Estimated by a model fitted to DFT

According to ML-estimated r2SCAN+rVV10, Cr(110) on Cu2O(111) (cuprite structure) (remark: this method failed a lab check: a work of adhesion's change between two substrates) has an interfacial cleavage energy of 3 J/m2.